Values estimated by a neural network

We ran ML-DFT-r2SCAN on Co$_{6}$Ga$_{12}$La$_{6}$Ni$_{3}$RhRu$_{2}$ in R3 and found that its ε″ (interband, 1.5 eV) is 27.3.